{"compound": "triclinic CuFe₇Sn₈Te₈(101) surface", "space_group": "P1", "method": "ML-RPBE", "adsorption energy of O by RPBE [eV]": 0.46}
{"compound": "monoclinic HfZrFeGe₂(100) surface", "space_group": "C2/m", "method": "ML-RPBE", "adsorption energy of O by RPBE [eV]": -2.05}
{"compound": "orthorhombic HfMoB₂(001) surface", "space_group": "Amm2", "method": "an ML model of the study of adsorption in HSE06+D4 (starting from r2SCAN's structures)", "adsorption energy of H by HSE06+D4 [eV]": -1.30}
{"compound": "tetragonal ZrAuGa₃(112) surface", "space_group": "I4mm", "method": "ML-r²SCAN", "adsorption energy of O by r2SCAN [eV]": -1.04}
{"compound": "La2Ni2Cu", "space_group": "Immm", "system": "(010) surface", "method": "an ML model of the study of adsorption in HSE06 (starting from r2SCAN's structures)", "adsorption energy of OH by HSE06 [eV]": -1.90}
{"compound": "tetragonal Ti₄In₂N(001) surface", "space_group": "I4₁/amd", "method": "ML-RPBE", "adsorption energy of H by RPBE [eV]": -0.10}
{"compound": "tetragonal Pd₄Zn₃Si(001) surface", "space_group": "I4/mmm", "method": "an ML model of the study of adsorption in HSE06 (starting from r2SCAN's structures)", "adsorption energy of C by HSE06 [eV]": 3.84}
{"compound": "MgRh2Ge", "space_group": "Fm-3m", "system": "(111) surface", "method": "ML-RPBE", "adsorption energy of O by RPBE [eV]": 0.33}